ML-r²SCAN+rVV10 predicts that the monoclinic SrNb2O6(010)/cubic BN(110) interface (remark: this method failed a lab check) has a work of separation per unit area of 1.2 J/m^2. ML-r²SCAN+rVV10 gives P21/c As2Se3(010) on Pmc21 AlInN2(010) [wurtzite (10-10)] (remark: this method failed a lab check) a work of separation per unit area of 1.0 J/m^2. ML-r²SCAN+rVV10 gives F-43m NbFeSb(100) on R-3c Ni3C(01-12) (remark: this method failed a lab check) a work of separation per unit area of 3.9 J/m^2. ML-r²SCAN+rVV10 predicts that the cubic Pd(110)/cubic Bi2Ir2O7(110) interface, fit 3 (remark: this method failed a lab check) has a work of separation per unit area of 2.1 J/m^2. ML-r²SCAN+rVV10 gives I41md TaAs(001) on Pm-3n Nb3Ge(100) (remark: this method failed a lab check) a work of separation per unit area of 4.5 J/m^2. ML-r²SCAN+rVV10 gives the hexagonal Ti2AlC(0001)/tetragonal Cu2ZnSiTe4(103) interface (remark: this method failed a lab check) a work of separation per unit area of 3.0 J/m^2. ML-r²SCAN+rVV10 gives R-3m NaTlO2(10-14) on F-43m ZnTe(110) (remark: this method failed a lab check) a work of separation per unit area of 0.5 J/m^2. ML-r²SCAN+rVV10 predicts that P4/mbm Nb3Si2(100) on I-42d AgGaS2(110) (remark: this method failed a lab check) has a work of separation per unit area of 2.4 J/m^2. ML-r²SCAN+rVV10 predicts that Fm-3m Co(100) on Pnma YScO3(001) (remark: this method failed a lab check) has a work of separation per unit area of 1.8 J/m^2. ML-r²SCAN+rVV10 gives Pbam Y4C5(010) on F-43m SiC(110) (remark: this method failed a lab check) a work of separation per unit area of 2.8 J/m^2. ML-r²SCAN+rVV10 predicts that the orthorhombic Zr2Se(010)/orthorhombic LaGaO3(100) interface (remark: this method failed a lab check) has a work of separation per unit area of 2.4 J/m^2. ML-r²SCAN+rVV10 predicts that the cubic NbRh3(111)/trigonal Sb2Te(0001) interface, fit 2 (remark: this method failed a lab check) has a work of separation per unit area of 2.1 J/m^2. ML-r²SCAN+rVV10 predicts that the rhombohedral MoS2(0001)/hexagonal BaNiO3(11-20) interface (remark: this method failed a lab check) has a work of separation per unit area of 0.4 J/m^2. ML-r²SCAN+rVV10 gives the orthorhombic Na2PtO2(001)/cubic IrP3(100) interface (remark: this method failed a lab check) a work of separation per unit area of 0.8 J/m^2. ML-r²SCAN+rVV10 predicts that the tetragonal VNi3(001)/cubic CuI(110) interface (remark: this method failed a lab check) has a work of separation per unit area of 1.9 J/m^2. ML-r²SCAN+rVV10 gives the cubic SrTe(100)/cubic Ti3AlN(100) interface (remark: this method failed a lab check) a work of separation per unit area of 1.1 J/m^2.